Surrogate-model predictions

| Compound | Symmetry | System | Functional | Energy lowering upon pairing, F_O(+1) + Ni_i(0) → F_O–Ni_i(+1) [eV] |
|---|---|---|---|---|
| α-quartz GeO2 | P3121 | Ni_i interstitial beside F on the O site | estimated HSE06 | 0.57 |